Machine-learning estimates for materials that may not exist (not first-principles results).

Formula	Symmetry	Method	Maximum effective transverse piezoelectric coefficient e_31,f [C/m²]
tetragonal MnSiO₄	I4₁md, no. 109	ML-r2SCAN	0.189
tetragonal AuAl₅Te₈	P4̄2m, no. 111	ML-r2SCAN+rVV10 and r2SCAN	0.102
monoclinic Ru₂CdGeTeS₃	Cm, no. 8	ML-r2SCAN	0.41
monoclinic Be₆Si₃Sn₂Se₁₃	P2₁, no. 4	ML-r2SCAN	0.230